A La dopant on a Sr site in SrMgGe (space group Pnma) was studied in ML-r²SCAN with HSE06 band edges (remark: further charges may be stable), where its donor level (+/0) above E_v equals 0.35 eV.
Fm-3m MgSe(100) on I-42d CuGaS2(110) was studied in ML-r²SCAN+rVV10 (remark: this method failed a lab check), where its W_sep equals 0.61 J m-2.
Within ML-PBEsol + spin-orbit coupling, VTiC2 (space group P4/mmm) is found to have a room-temperature resistivity of 21.4 μΩ-cm.
Within ML-DFT-r2SCAN, amorphous Mo52Ta37B11 oxide (remark: a learned potential made the glass) is found to have a static dielectric constant of 14.7.
trirutile-type LiV2F6 was studied in ML-DFT-HSE06, where its predicted band gap equals 0.04 eV.
amorphous Y90Co10 oxide was studied in ML-r²SCAN+rVV10 (remark: a learned potential made the glass), where its formation energy per atom (E_form) equals -3.64 eV per atom.
Within ML-DFT-r2SCAN, amorphous Ni45Ti33Hf14Sc8 oxide (remark: a learned potential made the glass) is found to have a static dielectric constant of 20.0.
Ti5Cu (space group Fd-3m) was studied in ML-DFT-PBEsol, where its predicted band gap equals 0.00 eV.
Within ML-HSE06+D3, Bi7Cu8Ga(As2Te6)8 (space group C2) is found to have a predicted band gap of 0.53 eV.
Within ML-r²SCAN+rVV10 with HSE06 band edges, InSe(0001) [P6_3/mmc] on top of ErAuSn(110) (remark: 4f levels left out) is found to have a valence band offset E_v(InSe) − E_v(ErAuSn) of -1.09 eV.
a solid solution of scandium in aluminum at a temperature of 450 K was studied in ML-DFT-r2SCAN, where its segregation free energy at grain boundaries (ΔF_seg) equals -0.39 eV.
Within ML-r²SCAN+rVV10, melt-quenched amorphous Sn0.55Ti0.29Ga0.16O1.92 (remark: a learned potential made the glass) is found to have a material density of 5.72 g/cm³.
Within ML-r²SCAN+rVV10, Na(110) on an AgAlSe2(110) substrate (remark: this method failed a lab check) is found to have a W_sep of 0.92 J m-2.
melt-quenched amorphous Te0.75Al0.25 was studied in ML-r²SCAN+rVV10 (remark: a learned potential made the glass), where its formation energy per atom (E_form) equals -0.19 eV per atom.
Within ML-r²SCAN+rVV10, Ho5AsTe5 (space group P6_3/mmc) (remark: 4f levels left out) is found to have a predicted band gap of 0.00 eV.
Within ML-r²SCAN with HSE06's shift, melt-quenched amorphous Ta0.44Zr0.26Si0.17Ti0.13O2.22 (remark: a learned potential made the glass; this method failed a lab check) is found to have a predicted Tauc gap of 4.57 eV.